Estimates from a network trained on simulations for real and hypothetical materials.

ZrFe₆Ge₆ (space group P6/mmm, No. 191), (0001) surface plane; ML-r²SCAN; E_ad of Cl using r²SCAN: -0.98 eV